Surrogate-model predictions for known or invented materials

We ran ML-r²SCAN on K2Ag2TeSeO8 [Fd-3m] and found that its hole effective mass mp* is 2.29 mₑ.

When monoclinic Al5ZnK3O10 [P21/c] is calculated with ML-r²SCAN, the hole effective mass mp* is 9.2 mₑ.

We ran ML-r²SCAN on SmPdO2 [R-3m] and found that its hole effective mass mp* is 1.64 mₑ.

When KNa3Ni8Co4O16 [Cmmm] is calculated with ML-r2SCAN+U, the hole effective mass mp* is 4.4 mₑ.

When tetragonal Ba5Sb3F [I4/mcm] is calculated with ML-r2SCAN+rVV10, the hole effective mass mp* is 0.54 mₑ.

When monoclinic PdPb2Br6 [P21/c] is calculated with ML-r2SCAN+rVV10, the hole effective mass mp* is 2.80 mₑ.

We ran ML-r²SCAN on Hf2N2S [Immm] and found that its hole effective mass mp* is 0.63 mₑ.

We ran ML-r2SCAN+rVV10 on triclinic AuSb2Xe2Br12 [P-1] and found that its hole effective mass mp* is 6.0 mₑ.

We ran ML-r2SCAN+rVV10 on monoclinic RbCl5 [Cm] and found that its hole effective mass mp* is 2.67 mₑ.

We ran ML-r2SCAN+rVV10 on monoclinic In3AsSe3 [Cm] and found that its hole effective mass mp* is 0.75 mₑ.

When rhombohedral ZnTi19Na6O42 [R3m] is calculated with ML-r²SCAN, the hole effective mass mp* is 10.5 mₑ.

When Lu2TiMoO8 [Pnma] is calculated with ML-r²SCAN, the hole effective mass mp* is 3.19 mₑ.

We ran ML-r²SCAN on orthorhombic YO2H2Br [Pnma] and found that its hole effective mass mp* is 1.34 mₑ.

When tetragonal MnCs3F5 [P4/mbm] is calculated with ML-r2SCAN+U+rVV10, the hole effective mass mp* is 20.3 mₑ.

When triclinic Ti4La3BaTe12 [P1] is calculated with ML-r2SCAN+U, the hole effective mass mp* is 3.02 mₑ.

When orthorhombic Sc2SrSiO6 [P212121] is calculated with ML-r²SCAN, the hole effective mass mp* is 7.2 mₑ.

We ran ML-r2SCAN+rVV10 on Hf7Mg7PSeBr43 [P-1] and found that its hole effective mass mp* is 10.1 mₑ.

We ran ML-r²SCAN on Na3Sc2(PO4)3 [Cc] and found that its hole effective mass mp* is 7.3 mₑ.

We ran ML-r²SCAN on orthorhombic ordered MgAl2Si0.5Ge0.5O6 [Ibam] and found that its hole effective mass mp* is 4.5 mₑ.

We ran ML-r2SCAN+U on orthorhombic AlNiFrF6 [Imma] and found that its hole effective mass mp* is 9.9 mₑ.

We ran ML-r2SCAN+rVV10 on orthorhombic ordered InTe0.5S2.5 [Pnma] and found that its hole effective mass mp* is 1.53 mₑ.

We ran ML-r2SCAN+rVV10 on monoclinic Si10H20Cl2N4Pd [P21/c] and found that its hole effective mass mp* is 4.8 mₑ.

When KAgBr2 [Cmcm] is calculated with ML-r2SCAN+rVV10, the hole effective mass mp* is 1.25 mₑ.

We ran ML-r²SCAN on rhombohedral GaNaCs2F6 [R-3m] and found that its hole effective mass mp* is 18.8 mₑ.

When Cs2Sc2NpO6 [C2/m] is calculated with ML-r2SCAN+rVV10, the hole effective mass mp* is 42 mₑ.

We ran ML-r2SCAN+U on Sr3LaTeCrO8 [Amm2] and found that its hole effective mass mp* is 2.90 mₑ.

We ran ML-r²SCAN on rhombohedral LiZr2P3O12 [R-3c] and found that its hole effective mass mp* is 2.38 mₑ.

We ran ML-r2SCAN+rVV10 on monoclinic ordered Cs3AuI1.5Cl0.5 [C2/m] and found that its hole effective mass mp* is 5.4 mₑ.

When triclinic SnPH25C22S2O7 [P-1] is calculated with ML-r2SCAN+rVV10, the hole effective mass mp* is 9.3 mₑ.

We ran ML-r²SCAN on tetragonal ordered Cs0.5K1.5CdSi [P4/mbm] and found that its hole effective mass mp* is 1.19 mₑ.

When tetragonal NbFr2SCl5 [I4mm] is calculated with ML-r2SCAN+rVV10, the hole effective mass mp* is 2.83 mₑ.

We ran ML-HSE06 with spin-orbit coupling where it matters, averaged at 300 K, over all directions on monoclinic B6AsP5 [C2] and found that its HSE06 mean hole effective mass mh* is 0.37 mₑ.